Surrogate-model predictions

monoclinic HfO2, extra, interstitial Fe atom beside a Sc_Hf substitution
functional: ML-HSE06
remark: shallow levels aren't counted
transition level below conduction band (+3/+2): 4.61 eV